Compound & Space group & Method & Remark & Highest phonon wavenumber at q = 0 (without LO–TO splitting) [cm⁻¹] \\
\hline
orthorhombic MnNiP$_2$ & Ibam & ML-r2SCAN & without LO-TO splitting & 423 \\